Predictions of a model fitted to DFT for real and hypothetical materials (not first-principles results)

ML-r2SCAN run on Nb3GeB (Cmcm) finished: permittivity at 633 nm (ε1) = 3.3
ML-r2SCAN run on CrZrAu2Zn (I41md) finished: permittivity at 633 nm (ε1) = 0.9
ML-r2SCAN run on Nb2Te2RuPbW (Cmc21) finished: permittivity at 633 nm (ε1) = 13.0
ML-r2SCAN run on La2RuAgGa (P21/m) finished: permittivity at 633 nm (ε1) = -1.2
ML-r2SCAN run on In6Au5Sr (Immm) finished: permittivity at 633 nm (ε1) = -21.7
ML-r2SCAN run on CaPd2Cd (I4/mmm) finished: permittivity at 633 nm (ε1) = -6.9
ML-r2SCAN run on Ba3Ga2SbPd (Imm2) finished: permittivity at 633 nm (ε1) = 3.8
ML-r2SCAN run on ordered Sr0.5Ca0.5AuGa (P-3m1) finished: permittivity at 633 nm (ε1) = -6.2
ML-r2SCAN run on BaWZn (Imma) finished: permittivity at 633 nm (ε1) = 1.7
ML-r2SCAN run on Ba3Al2Ga9Ge4C (P3m1) finished: permittivity at 633 nm (ε1) = 6.9
ML-r2SCAN run on Nb3W4Mo4 (C2/m) finished: permittivity at 633 nm (ε1) = -3.0
ML-r2SCAN run on CdYGaGe (Amm2) finished: permittivity at 633 nm (ε1) = 2.9
ML-r2SCAN run on Ba3Ni2La3 (Cmcm) finished: permittivity at 633 nm (ε1) = -3.7
ML-r2SCAN run on BMoPd (P-6m2) finished: permittivity at 633 nm (ε1) = 0.8
ML-r2SCAN run on Fe5IrCu2 (I4/mmm) finished: permittivity at 633 nm (ε1) = -5.0
ML-r2SCAN run on Ba4La4In15NiAu (Im-3m) finished: permittivity at 633 nm (ε1) = -7.6
ML-r2SCAN run on Ca2Pd3ZnPt4 (P-4m2) finished: permittivity at 633 nm (ε1) = -6.6
ML-r2SCAN run on La3Ag9Al2 (Immm) finished: permittivity at 633 nm (ε1) = -10.2
ML-r2SCAN run on CuYLa2 (P4mm) finished: permittivity at 633 nm (ε1) = -9.7
ML-r2SCAN run on Yb2Al17 (R-3m) finished: permittivity at 633 nm (ε1) = -31.6
ML-r2SCAN run on SbPtGe (P2_13) finished: permittivity at 633 nm (ε1) = 10.3
ML-r2SCAN run on Hf2Sc8MnGe3Au (F-43m) finished: permittivity at 633 nm (ε1) = 3.2
ML-r2SCAN run on Ti3Ag2Ge3 (P-62m) finished: permittivity at 633 nm (ε1) = 3.1
ML-r2SCAN run on Sc2CoB6 (Pbam) finished: permittivity at 633 nm (ε1) = 7.8